Output of a DFT surrogate:

With ML-DFT (r2SCAN), we obtain for amorphous As20Ag3Se77 (remark: a learned potential made the glass) a DC dielectric constant of 11.6.

Calculations on amorphous Hf62Zr19Y9Al10 oxide with ML-DFT (r2SCAN) (remark: a learned potential made the glass) yield a DC dielectric constant of 19.2.